Estimated by a model fitted to DFT

crystal	space group	system	theory	remark	result
monoclinic gallium oxide	-	Cu_Ga–Kᵢ complex	ML-HSE06	shallow levels aren't counted	transition level above valence band (+2/+1) 0.26 eV
cubic indium oxide	-	Mo_In–Re_In complex	surrogate HSE06	shallow levels aren't counted	transition level above valence band (+6/+5) 0.74 eV
HfO2	Pca21	Sn on Hf's site next to Te on O's site	ML-predicted HSE06	shallow levels aren't counted	transition level above valence band (0/-2) 4.65 eV
ordered Hf₀.₅Zr₀.₅O₂	Pc	Ca_Zr–V_O complex, an ordered alloy	ML-predicted HSE06	shallow levels aren't counted	transition level above valence band (+2/0) 0.9 eV
zinc-blende Si₀.₅Ge₀.₅	-	vanadium substitutional on germanium next to a silicon-site vacancy, an ordered alloy	estimated HSE06	shallow levels aren't counted	transition level above valence band (+1/0) 0.03 eV
sinoite (disilicon dinitride oxide)	-	Ga_Si–N_O complex	ML-predicted HSE06	shallow levels aren't counted	transition level above valence band (-1/-2) 3.4 eV
boron nitride	F4̄3m	V_B–Mnᵢ complex	estimated HSE06	shallow levels aren't counted	transition level above valence band (+2/+1) 1.08 eV
tungstenite (tungsten disulfide)	P6₃/mmc	Al_W–In_W complex	ML-estimated HSE06	shallow levels aren't counted	transition level above valence band (-3/-4) 1.32 eV
rutile germanium dioxide	-	Cu_Ge–Hᵢ complex	ML-predicted HSE06	shallow levels aren't counted	transition level above valence band (-1/-2) 1.91 eV
4H-silicon carbide	P6₃mc	Be_C–Oᵢ complex	surrogate HSE06	shallow levels aren't counted	transition level above valence band (-1/-2) 2.41 eV
gallium phosphide	-	C_Ga–O_P complex	ML-estimated HSE06	shallow levels aren't counted	transition level above valence band (+1/0) 0.88 eV
aluminum nitride	-	Si_Al–Oᵢ complex	ML-estimated HSE06	shallow levels aren't counted	transition level above valence band (+1/-1) 2.64 eV
wurtzite GaN	P63mc	P on N's site next to Si on N's site	estimated HSE06	shallow levels aren't counted	transition level above valence band (0/-1) 1.83 eV
InGaZnO4	P2/m	Be on Ga's site next to Li on Zn's site, an ordered alloy	ML-predicted HSE06	shallow levels aren't counted	transition level above valence band (0/-1) 0.83 eV
2H-tungsten diselenide	-	Te_Se–V_W complex	ML-estimated HSE06	shallow levels aren't counted	transition level above valence band (+1/0) 0 eV
wurtzite ZnO	P63mc	In on Zn's site next to P on Zn's site	ML-predicted HSE06	shallow levels aren't counted	transition level above valence band (+4/+2) 1.27 eV